According to ML-RPBE, the (11-20) surface of Ba12Bi3Sb3O4 (P-62c) has an adsorption energy of Cl by RPBE of -2.42 eV.
At the ML-r²SCAN level, the (110) surface plane of nickel monogermanide (P2<sub>1</sub>3, No. 198) shows an adsorption energy of O by r2SCAN of 0.56 eV.
According to ML-r²SCAN, the (0001) surface plane of Ni1 Pt1 Sn1 (P6<sub>3</sub>/mmc, No. 194) has an adsorption energy of N by r2SCAN of 1.69 eV.
According to an ML model of the study of adsorption in HSE06 (starting from r²SCAN's structures), the (001) surface plane of As5 Co6 Ga3 V1 Zr6 (P4/nmm, No. 129) has an adsorption energy of NH3 by HSE06 of -0.92 eV.
According to an ML model of the study of adsorption in HSE06 (starting from r²SCAN+rVV10's structures), the (31-2) surface of MnMo5C4 (C2/m) has an adsorption energy of S by HSE06 of -2.38 eV.
At the ML model of the study of adsorption in HSE06 (starting from r²SCAN+rVV10's structures) level, the (11-22) surface plane of Ca1 K1 O9 P3 (P-6c2, No. 188) shows an adsorption energy of O by HSE06 of 2.37 eV.
According to an ML model of the study of adsorption in HSE06+D4 (starting from r²SCAN's structures), the (01-18) surface of Mo4Ta3Ga (R-3m) has an adsorption energy of H by HSE06+D4 of -1.23 eV.
According to ML-RPBE, the (10-10) surface plane of Fe12 Sn5 (R32, No. 155) has an adsorption energy of N by RPBE of -0.46 eV.
According to ML-r²SCAN, the (001) surface plane of Ga5 La2 Ru3 Sn1 (Cm, No. 8) has an adsorption energy of CO by r2SCAN of -1.79 eV.
According to ML-RPBE, the (0001) surface plane of Co8 Ga1 Mn4 Si3 (R-3m, No. 166) has an adsorption energy of H by RPBE of -0.52 eV.
According to ML-RPBE, the (21-34) surface plane of B9 Ga3 Pt1 Tb4 (R-3, No. 148) has an adsorption energy of O by RPBE of -1.96 eV.
According to ML-r²SCAN, the (102) surface plane of Co1 Fe1 Ge2 (P2<sub>1</sub>, No. 4) has an adsorption energy of COOH by r2SCAN of -1.14 eV.
At the ML-r²SCAN level, the (12-32) surface plane of Hf3 N1 (R-3c, No. 167) shows an adsorption energy of HCOO by r2SCAN of -3.88 eV.
At the ML model of the study of adsorption in HSE06+D4 (starting from r²SCAN's structures) level, the (010) surface plane of Ca1 Cu23 Pt9 Ti3 (P1, No. 1) shows an adsorption energy of H by HSE06+D4 of -0.72 eV.
At the ML-RPBE level, the (201) surface plane of As2 Ca4 S1 (Cmmm, No. 65) shows an adsorption energy of H by RPBE of 0.53 eV.
At the ML model of the study of adsorption in HSE06+D4 (starting from r²SCAN's structures) level, the (001) surface plane of Cu6 N5 O1 (C2/m, No. 12) shows an adsorption energy of H by HSE06+D4 of -0.83 eV.
At the ML-BEEF-vdW, on RPBE's structures level, the (101) surface plane of Co1 Pd4 Sr1 (P4/mmm, No. 123) shows an adsorption energy of O by BEEF-vdW of 0.01 eV.
According to ML-RPBE, the (100) surface plane of Ni5 Sc1 Si2 (P4/mmm, No. 123) has an adsorption energy of C by RPBE of 1.60 eV.
At the ML-RPBE level, the (11-20) surface plane of Ag1 Ba8 Ga7 Ni1 Pd7 (R-3m, No. 166) shows an adsorption energy of N2 by RPBE of -0.31 eV.
According to ML-RPBE, the (001) surface plane of B2 Mn1 Rh5 (Immm, No. 71) has an adsorption energy of O by RPBE of 0.10 eV.
At the ML-r²SCAN level, the (103) surface of Li5PS (P43212) shows an adsorption energy of Cl by r2SCAN of -1.63 eV.
According to an ML model of the study of adsorption in HSE06+D4 (starting from r²SCAN's structures), the (310) surface of CaPtSb (F-43m) has an adsorption energy of O by HSE06+D4 of 0.02 eV.
At the ML model of the study of adsorption in HSE06+D4 (starting from r²SCAN's structures) level, the (100) surface of FeNiRhGe (P21/m) shows an adsorption energy of O by HSE06+D4 of 0.47 eV.
According to ML-r²SCAN, the (103) surface plane of Au2 Nd1 Si2 (I4/mmm, No. 139) has an adsorption energy of S by r2SCAN of -1.69 eV.